A fitted model's guesses for known or invented materials (not first-principles results)

We ran ML-DFT (r2SCAN) on Ag4Ba2Se5 (space group Fmmm, #69) and found that its shear modulus is 13.5 GPa.

We ran ML-DFT (r2SCAN) on Al2ZnAg (space group P2/m, #10) and found that its bulk modulus is 93 GPa.